Estimates, from a fitted model

Columns: ML-estimated average atomic volume [Å³]; ML-estimated characteristic Debye temperature [kelvins]
N₄TeO₂, 14.4 226
Rb2TeS3, 33 154
Ge2H6O, 12.8 238
Nd₃Bi₅O₁₂, 16.6 279
NaZr₂V₃Te₁₂, 28 165
Na₂MnSiO₄, 12.9 472
YbCu4F, 13.7 286
YAl₆, 19.0 452
C₁₂H₂₀Br₈I₂Co₃O₂, 15.4 175
Fe₇Gd₆NdO₂₁, 11.7 475
V2Zn7H8O16 (space group P21/c), 10.4 385
In2Cr15Se19 (space group R-3c), 19.7 227
Ir₀.₈₇Cr₀.₁₃O₂ (space group No. 136), 10.6 448
CaNaBi (space group P-62m), 31 214
Li₃InFe₂O₆, 9.7 539
Cs₂SeBr₆, 34 125
Na₂Ni₃H₈Se₄O₁₆, 10.9 396
Nd₂Te₂O₇, 15.2 315
BaMgO₂, 16.1 390
CsFeV₅H₁₆O₂₂, 11.0 349
NaC₄O₂Br₂H₃S (space group No. 13), 15.3 204
LaInRh, 23 209
CaTi₂Si₂, 18.8 458
SrSmMgIrO₆ (space group No. 14), 12.3 422
Fe₂Sb, 15.4 257
RbMgAs, 29 254
K₂Ni(SiO₃)₂ (space group No. 166), 14.1 463
ZnGeSb₂Te₄Se, 29 187
CrGaBr₄, 30 142
GdRh₃C₀.₆₇B₀.₃₃, 14.3 317
Cs3H5Pd, 23 155
Ca2ZnFeO5, 12.1 444